Machine-learning estimates, not calculations

Calculations on a film of orthorhombic NbB(010) on anti-ThCr2Si2-type Gd₂BiO₂(103) with ML-predicted r²SCAN+rVV10 yield an interface separation energy of 2.61 J m⁻².
Calculations on a film of perovskite Ti₃AlN(110) on cubic InP(100) with ML-predicted r²SCAN+rVV10 (remark: this method failed a lab check: work of separation) yield an interface separation energy of 3.65 J m⁻².
With ML-predicted r²SCAN+rVV10, we obtain for a film of cubic Ca(110) on hexagonal Pt₂Si₃(0001) an interface separation energy of 2.61 J m⁻².
Calculations on a film of monoclinic Ta₂Se₃(101̄) on hexagonal TiSe(101̄0) with ML-predicted r²SCAN+rVV10 yield an interface separation energy of 0.39 J m⁻².
Calculations on a film of Cu(111) on YF₃(001) with ML-predicted r²SCAN+rVV10 (remark: this method failed a lab check: a work of adhesion's change between two substrates) yield a work of interfacial separation per unit area of 0.66 J m⁻².
Calculations on a film of rhombohedral B₆As(0001) on hexagonal LiO(0001) with ML-predicted r²SCAN+rVV10 yield an interface separation energy of 5.48 J m⁻².
With ML-predicted r²SCAN+rVV10, we obtain for a film of Cu3Au-type HfIr₃(100) on orthorhombic Ag₂O₃(010) (remark: this method failed a lab check: work of separation) an interface separation energy of 7.5 J m⁻².
Calculations on a film of tetragonal CdSnAs₂(110) on cubic BN(110) with ML-predicted r²SCAN+rVV10 yield an interface separation energy of 0.45 J m⁻².
Calculations on a film of cubic InSb(111)A on trigonal CaI₂(0001) with ML-predicted r²SCAN+rVV10 yield an interface separation energy of 0.22 J m⁻².
Calculations on a film of Pb(001) on SnO₂(101) with ML-predicted r²SCAN+rVV10 (remark: this method failed a lab check: a work of adhesion's change between two substrates) yield a work of interfacial separation per unit area of 1.02 J m⁻².
With ML-predicted r²SCAN+rVV10, we obtain for Nb(110) on NaF(110) (rock salt structure) (remark: this method failed a lab check: a work of adhesion's change between two substrates) a work of interfacial separation per unit area of 0.9 J m⁻².
Calculations on a film of perovskite KTaO₃(110) on orthorhombic CaCl₂(100) with ML-predicted r²SCAN+rVV10 yield an interface separation energy of 0.64 J m⁻².
Calculations on a film of hexagonal NbB₂(0001) on tetragonal NbPd₃(112) with ML-predicted r²SCAN+rVV10 yield an interface separation energy of 4.63 J m⁻².
Calculations on a film of cubic ZnTe(100) on tetragonal ZnGa₂Te₄(100) with ML-predicted r²SCAN+rVV10 yield an interface separation energy of 0.62 J m⁻².
Calculations on Fm-3m LaSb(100) on Fm-3m Rh2P(111) with ML-predicted r²SCAN+rVV10 yield an interface separation energy of 1.91 J m⁻².
With ML-predicted r²SCAN+rVV10, we obtain for a film of NaCl-type ThSe(100) on matlockite-type NdOCl(001) (remark: this method failed a lab check: work of separation) an interface separation energy of 0.86 J m⁻².
Calculations on a film of CsCl-type TbMg(100) on orthorhombic CaH₂(011) with ML-predicted r²SCAN+rVV10 (remark: this method failed a lab check: work of separation) yield an interface separation energy of 1.62 J m⁻².
With ML-predicted r²SCAN+rVV10, we obtain for P6/mmm ScB2(11-20) on Cmcm Ta3N5(110) (remark: this method failed a lab check: work of separation) an interface separation energy of 3.76 J m⁻².
Calculations on a film of cubic ZrRu(100) on tetragonal Nb₄N₅(001) with ML-predicted r²SCAN+rVV10 yield an interface separation energy of 3.49 J m⁻².
With ML-predicted r²SCAN+rVV10, we obtain for a film of cubic BeS(111)B on trigonal SnSe₂(0001) an interface separation energy of 0.44 J m⁻².
Calculations on C2/m CuAl(10-1) on Pm-3m PaIr3(100) with ML-predicted r²SCAN+rVV10 yield an interface separation energy of 5.14 J m⁻².
Calculations on a film of cubic Ca(110) on tetragonal NbP(001) with ML-predicted r²SCAN+rVV10 yield an interface separation energy of 2.34 J m⁻².
Calculations on a film of cubic TmAu(100) on cubic LuPd(110) with ML-predicted r²SCAN+rVV10 yield an interface separation energy of 2.76 J m⁻².
Calculations on a film of tetragonal Sn(110) on rhombohedral KNdS₂(101̄1) with ML-predicted r²SCAN+rVV10 (remark: this method failed a lab check: work of separation) yield an interface separation energy of 0.55 J m⁻².